Surrogate-model predictions

ML-predicted r2SCAN+rVV10 run on Ca3GeO(011) [Imma] on top of ZnO(0001)A [P63mc] finished: W_sep = 3.2 J/m^2
ML-predicted r2SCAN+rVV10 run on CoSi(110) [P213] on top of Pm(0001) [P63/mmc] finished: W_sep = 3.21 J/m^2
ML-predicted r2SCAN+rVV10 run on Fe(110) on TiSi2(111) (C49 structure) (remark: this method has passed no lab check, and failed one on pairs that react) finished: W_sep = 4 J/m^2
ML-predicted r2SCAN+rVV10 run on Pnma NdScO3(100) on P-4m2 AlGaAs2(100) [zincblende (110)] finished: W_sep = 1.91 J/m^2
ML-predicted r2SCAN+rVV10 run on NbN(100) [Fm-3m] on top of PmPo(100) [Fm-3m] finished: W_sep = 1.61 J/m^2
ML-predicted r2SCAN+rVV10 run on P63/mmc TaS2(0001) on Cmc21 BaZnF4(010) (remark: this method failed a lab check: work of separation) finished: W_sep = 0.27 J/m^2
ML-predicted r2SCAN+rVV10 run on P-421m BaS3(001) on P4/mmm K2PdCl4(201) finished: W_sep = 0.23 J/m^2
ML-predicted r2SCAN+rVV10 run on Ni(110) [Fm-3m] on top of CuGaSe2(110) [I-42d] (remark: this method failed a lab check: work of separation) finished: W_sep = 2.13 J/m^2
ML-predicted r2SCAN+rVV10 run on P4/mmm NbRu(101) on P4/mmm BaNb4O6(100) finished: W_sep = 3.65 J/m^2
ML-predicted r2SCAN+rVV10 run on Pm-3n Mo3Ga(110) on Pbcn V2C(110) finished: W_sep = 6.44 J/m^2
ML-predicted r2SCAN+rVV10 run on Ta2O5(100) (B-type pentoxide structure)–La(111) interface (remark: this method failed a lab check: a work of adhesion's change between two substrates) finished: W_sep = 1.7 J/m^2
ML-predicted r2SCAN+rVV10 run on IrSi(010) [Pnma] on top of Er(10-10) [P63/mmc] finished: W_sep = 4.02 J/m^2
ML-predicted r2SCAN+rVV10 run on V6C5(0001) [P3112] on top of AlB2(0001) [P6/mmm] finished: W_sep = 4.62 J/m^2
ML-predicted r2SCAN+rVV10 run on Ac2O3(01-11) [P-3m1] on top of ZnO(11-20) [P63mc] finished: W_sep = 1.69 J/m^2
ML-predicted r2SCAN+rVV10 run on Co2MnSi(111) [Fm-3m] on top of NaInSe2(10-11) [R-3m] (remark: this method failed a lab check: work of separation) finished: W_sep = 1.68 J/m^2
ML-predicted r2SCAN+rVV10 run on NaBiO3(0001) [R-3] on top of SiSe2(100) [Ibam] finished: W_sep = 0.16 J/m^2
ML-predicted r2SCAN+rVV10 run on InP(110) [F-43m] on top of MgRh2O4(110) [Fd-3m] finished: W_sep = 2.52 J/m^2
ML-predicted r2SCAN+rVV10 run on In(001) [I4/mmm] on top of V3S(100) [I-42m] finished: W_sep = 2.23 J/m^2
ML-predicted r2SCAN+rVV10 run on Pd(100) [Fm-3m] on top of MoP(0001) [P-6m2] finished: W_sep = 5.03 J/m^2
ML-predicted r2SCAN+rVV10 run on NbAs(001) [I41md] on top of CuAl2(110) [I4/mcm] finished: W_sep = 3.68 J/m^2
ML-predicted r2SCAN+rVV10 run on TlBiS2(01-12) [R-3m] on top of Ge(110) [Fd-3m] finished: W_sep = 1.04 J/m^2
ML-predicted r2SCAN+rVV10 run on FeNi3(111) [Pm-3m] on top of NbN(10-10) [P-6m2] finished: W_sep = 3.01 J/m^2
ML-predicted r2SCAN+rVV10 run on R-3m HgIn(11-20) on I4/mcm SrS2(001) (remark: this method failed a lab check: work of separation) finished: W_sep = 0.89 J/m^2
ML-predicted r2SCAN+rVV10 run on YP(100) [Fm-3m] on top of RuGa2(001) [Fddd] (remark: this method failed a lab check: work of separation) finished: W_sep = 1.77 J/m^2